Output of a DFT surrogate for materials that may not exist

cubic V3NiAl2C (space group Fd-3m), (2 1 1)-oriented surface by ML-DFT-r2SCAN → work function 4.2 eV
rhombohedral AgBiSe2 (space group R-3m), interstitial H by ML-r²SCAN with HSE06 band edges (remark: further charges may be stable) → (+/0) donor level above the valence band 0.7 eV